Properties predicted by machine learning for known or invented materials (not calculations).

We ran ML-r2SCAN on MgZnAs2O7 [C2/m] and found that its estimated VBM–CBM gap is 3.37 eV.
We ran ML-r2SCAN on Ti3SiC2 on InGaP2(110) and found that its specific interfacial energy is -0.89 J m⁻².
We ran ML-r2SCAN on Ta2PdIr(100) surface [P4/mmm] and found that its specific surface energy is 2.72 J m⁻².
When Sr2Zn3In5 [P-4m2] is calculated with ML-r2SCAN, the plasma energy is 4.98 eV.